{"compound": "LaHf₄Si₂Sb₉As₇", "space_group": "Pmmm", "method": "ML-r2SCAN+rVV10", "elastic stiffness C66 [GPa]": 71}
{"compound": "Rb4Y3PuO8", "space_group": "R-3m", "method": "ML-DFT-r2SCAN", "Debye temperature from the mean lattice vibrational frequency [K]": 448}